According to ML-G0W0 with spin-orbit coupling, Zn3BeSe4 in I-42m has an estimated band gap of 3.30 eV.

At the ML-HSE06 hybrid DFT level, AgCu2F5 in C2/c shows an estimated band gap of 3.20 eV.

At the ML-HSE06 hybrid DFT level, C28H32BrCuSb8S4 in I-4 shows an estimated band gap of 2.55 eV.

According to ML-HSE06 hybrid DFT, Sn4SO3F8 in R3 has an estimated band gap of 4.73 eV.